GaAsF$_6$ (R-3); ML-r²SCAN + SOC; valence-band spin-splitting coefficient α: 0.0000 eV Å
Mg$_2$SF$_2$ (P-3m1); ML-r²SCAN + SOC; valence-band spin-splitting coefficient α: 0.0000 eV Å
CdHgSe$_2$ (Pnma); ML-r²SCAN + SOC; valence-band spin-splitting coefficient α: 0.0000 eV Å
Cd$_2$BaCs$_2$O$_4$ (C2/m); ML-r²SCAN + SOC; valence-band spin-splitting coefficient α: 0.0000 eV Å